ML estimates for possibly hypothetical materials

With ML-r2SCAN+rVV10, we obtain for trigonal Na1 P1 S2 Y2 [P$\bar{3}$m1] (at 300 K) an isotopically pure lattice thermal conductivity of 5.6 W/(m K).

Calculations on amorphous HfO$_{2}$-TiO$_{2}$-Y$_{2}$O$_{3}$ (18.3 mol% TiO$_{2}$ and 7.5 mol% Y$_{2}$O$_{3}$, balance HfO$_{2}$) with ML-r2SCAN+rVV10 (remark: a learned potential made the glass) yield a density of 8.07 g/cm³.